# Learned estimates of DFT results for real and hypothetical materials (not simulated directly)

Q: What does ML-r²SCAN+rVV10 give for MnSiTe4 (P-3m1)?
A: The cohesive energy per atom with spin-orbit coupling (SOC) is 3.07 eV per atom.